ML-r²SCAN and r²SCAN+rVV10 gives monoclinic CsAl2AuSeS3 (space group Pm) an optical permittivity ε_opt of 4.32.
ML-r2SCAN meta-GGA gives KTaTi3S3O6 (space group P21) an ε_elec from r2SCAN of 5.60.